Estimates for ideal, clean interfaces

Ta2AlC(0001)/ZrB2(10-11); surrogate r2SCAN+rVV10; W_sep: 4.6 J m-2
P-6m2 MoP(10-10) on Pnma SrNbO3(010); surrogate r2SCAN+rVV10; W_sep: 2.1 J m-2
Zr2Si(001)/NbSi2(10-10); surrogate r2SCAN+rVV10; W_sep: 3.9 J m-2
F-43m AlAs(100) on Fm-3m PbS(100); surrogate r2SCAN+rVV10; W_sep: 1.1 J m-2